# A fitted model's guesses for possibly hypothetical materials (not calculations)

compound, case, functional, remark, (0/-1) level's depth below the conduction band minimum [eV]
2H-AgAlO₂, C-for-O substitution (C_O), ML-HSE06 hybrid DFT, further charges may be stable, 0.6